ML-r2SCAN shifted to the HSE06 gap gives La1 Nb3 O11 Ti1 in C2, no. 5 a threshold energy for direct absorption of 10 per micrometer of 4.8 eV.
ML-r2SCAN shifted to the HSE06 gap with spin–orbit coupling gives C19H15NO2 in P-1, no. 2 a threshold energy for direct absorption of 10 per micrometer of 3.4 eV.
ML-DFT (r2SCAN) predicts that Ag1 Pd1 Pt2 in Imma, no. 74 has a minimum unscreened plasma energy over polarizations of 5.6 eV.
ML-DFT (r2SCAN) gives Ag1 In6 Mg4 Y7 in P6/mmm, no. 191 a ħω_p (intraband, unscreened) of 2.3 eV.